ML-HSE06 predicts that the (001) SmMoO₄F surface in C2/m, No. 12 (from the bulk band edges) (remark: 4f levels left out) has an ionization potential of 9.9 eV.

ML-r2SCAN+rVV10 gives monolayer PtTe2 on Co(0001) an unrelaxed interfacial cleavage energy of 1.5 J/m2.

ML-BEEF-vdW, on RPBE's structures predicts that the (102) EuTiNi₂H₆ surface in Amm2, No. 38 has an E_ads(H) from BEEF-vdW of -0.5 eV.

ML-r2SCAN+rVV10 with HSE06 band edges gives Cd(0001) on antifluorite-structured Na₂O(110) a φBn of 0.8 eV.